Estimated by a model fitted to DFT

Crystal & Space group & System & Functional & Result \\
\hline
alpha-Ge & - & selenium atom occupying a germanium site paired with a nickel atom at an interstitial site & estimated HSE06 & fixed-charge binding energy for Se_Ge(+2) + Ni_i(0) + 2 e⁻ → Se_Ge–Ni_i(0) 0.12 eV \\
diamond & - & Cl at an interstitial site in the first coordination shell of one Mg atom in place of a host C atom & ML-HSE06 & charge-conserving binding energy for Mg_C(+1) + Cl_i(+1) → Mg_C–Cl_i(+2) 2.82 eV \\
HfZrO4 & Pc & one Sc atom in place of a host Hf atom directly beside substitutional Ti on the Zr site, an ordered alloy & ML-predicted HSE06 & binding energy of the neutral pair 0.14 eV \\
3C-SiC & - & Al on C's site next to Sb on Si's site & ML-predicted HSE06 & association energy for Al_C(-1) + Sb_Si(+1) → Al_C–Sb_Si(0) 0.76 eV \\
beta-Ga2O3 & - & interstitial Na directly beside Ti at a site normally held by Ga & ML-HSE06 & stabilization energy of the pair in Ti_Ga(0) + Na_i(+1) → Ti_Ga–Na_i(+1) 0.04 eV \\
m-ZrO2 & - & lithium atom at an interstitial site beside an oxygen vacancy & ML-estimated HSE06 & binding energy in the neutral charge state 1.15 eV \\
rhombohedral LaAlO3 & - & single Sn atom replacing La and the Ba-on-La substitution side by side & estimated HSE06 & binding energy of the neutral pair 4.04 eV \\
wurtzite ZnO & - & Mg at a site normally held by Zn and an interstitial Na atom on neighbouring sites & ML-predicted HSE06 & binding energy (positive if they attract) (Fermi level at the conduction band's bottom) 0 eV \\
wurtzite GaN & P63mc & vacancy of Ga next to interstitial N & estimated HSE06 & binding energy (positive if they attract) (v_Ga(-2) + N_i(0) → v_Ga–N_i(-2)) 3.19 eV \\
zinc-blende GaAs & - & C atom at an interstitial site beside a B_Ga substitution & ML-HSE06 & binding energy (positive if they attract) (between neutral defects) 0.85 eV \\
zinc-blende CdTe & - & first-neighbour pair formed by substitutional Ca on the Cd site and As at a site normally held by Te & estimated HSE06 & binding energy for all-neutral constituents 0.26 eV \\
periclase (MgO) & - & Al on Mg's site next to Y on Mg's site & estimated HSE06 & binding energy evaluated at mid-gap -0.38 eV \\
wurtzite BeO & - & nearest-neighbor pair of a Na atom at an interstitial site and interstitial N & ML-estimated HSE06 & neutral complex dissociation energy 6.2 eV \\
bulk hexagonal BN & - & Nb on B's site next to interstitial H & ML-HSE06 & binding energy, neutral complex from neutral partners 3.2 eV \\
polar orthorhombic HfO2 & - & nearest-neighbour configuration of Mo at a site normally held by Hf and the Mg_Hf substitutional defect & ML-estimated HSE06 & binding energy (attraction positive) for Mg_Hf(-2) + Mo_Hf(0) → Mg_Hf–Mo_Hf(-2) 0.09 eV \\
β-Si3N4 & P63/m & substitutional Sb on the Si sublattice beside Be at a Si site & ML-HSE06 & association energy for Be_Si(0) + Sb_Si(+1) → Be_Si–Sb_Si(+1) 0.49 eV \\
fluorite CeO2 & - & first-neighbour pair formed by Li at a site normally held by Ce and one F atom in place of a host O atom & ML-HSE06 & binding energy (positive if they attract) (Fermi level at mid-gap) 0.85 eV \\
α-aluminum(III) oxide & - & complex of In incorporated on the Al sublattice and vanadium at an interstitial site & ML-estimated DFT-HSE06 & pairing energy (positive if bound) for (In$_{Al}$–vanadium$_{i}$)$^{2+}$ formed from In$_{Al}^{0}$ + vanadium$_{i}^{2+}$ 0.15 eV \\
cubic CaF2 & - & Hf_Ca-F_i pair & ML-HSE06 & pair binding energy (Hf_Ca(0) + F_i(-1) → Hf_Ca–F_i(-1)) 0.35 eV \\
zinc-blende InP & - & Ga in place of one P atom beside Fe substituting for In & estimated HSE06 & neutral-state association energy 0.89 eV \\
bixbyite Y2O3 & - & Na-on-Y substitution and the Zr-on-Y substitution side by side & surrogate HSE06 & binding energy of the pair in charge state -2 0.21 eV \\
wurtzite AlN & - & Mn_Al-Sc_Al complex & ML-HSE06 & Fermi-level-dependent binding energy at the valence band's top 0.04 eV \\
zinc-blende SiGe & F-43m & Se_Ge-Sn_Ge complex, an ordered alloy & estimated HSE06 & binding energy of the complex formed via Se_Ge(0) + Sn_Ge(0) → Se_Ge–Sn_Ge(0) 0.14 eV \\
sphalerite ZnSe & - & nearest-neighbour configuration of the O-on-Se substitution and Lu on the Zn sublattice & estimated HSE06 & binding energy in the neutral charge state 0.4 eV \\
bixbyite In2O3 & - & Ca on In's site next to Nb on In's site & surrogate HSE06 & charge-neutral pair binding energy 3 eV \\
rutile SnO2 & - & one Se atom in place of a host O atom immediately neighbouring substitutional F on the O site & surrogate HSE06 & pair binding energy (F_O(+1) + Se_O(+2) → F_O–Se_O(+3)) -0.41 eV \\
α-quartz SiO2 & - & Y in place of one Si atom beside a S_O substitution & estimated HSE06 & binding energy (positive if they attract) (S_O(+1) + Y_Si(+2) → S_O–Y_Si(+3)) 4.07 eV \\
zinc-blende AlAs & - & Mg on Al's site next to interstitial Cr & surrogate HSE06 & fixed-charge binding energy (q = 0) 0.63 eV \\
crystalline InGaZnO4, with Ga and Zn ordered in rows & - & complex of La occupying one Ga site and the Y-on-Ga substitution at nearest-neighbour separation & surrogate HSE06 & binding energy in the neutral charge state 0.1 eV \\
hafnon, HfSiO4 & - & Ti in place of one Hf atom beside Ta substituting for Si & ML-estimated HSE06 & binding energy (positive if they attract) (Ta_Si(-1) + Ti_Hf(-1) → Ta_Si–Ti_Hf(-2)) 0.53 eV \\
tetragonal SrTiO3 & - & Mn replacing a Ti atom beside Mg in place of one Ti atom & ML-predicted HSE06 & pair binding energy at total charge -2 0 eV \\
sinoite (Si2N2O) & - & C_O substitutional defect with Fe at an interstitial site as its nearest neighbour & ML-estimated HSE06 & binding energy (positive if they attract) (Fermi level at the conduction band's bottom) 0.06 eV \\